compound  space group  case  theory  remark  result
kotoite-type trimagnesium diborate  -  N_O defect, Δμ at the growth limit of lowest defect ΔH_f  ML-r2SCAN with HSE06 band edges  further charges may be stable  formation energy (charge -1, Fermi level at VBM) 5.7 eV
Hf3U4Ta4Ir2  R-3m  -  ML-r²SCAN  -  imaginary part of the interband dielectric function at 0.5 eV 107
SrBiAgSe2S  Cmcm, No. 63  at 300 kelvin  ML-r²SCAN  -  100 × τ_4ph⁻¹/τ_total⁻¹ for heat-carrying modes 16
tetragonal Cu2ZnGeS4(001) grown on tetragonal Cu2CdSnS4(001)  -  -  ML-r2SCAN+rVV10  -  closest atomic contact across the interface 2.3 Å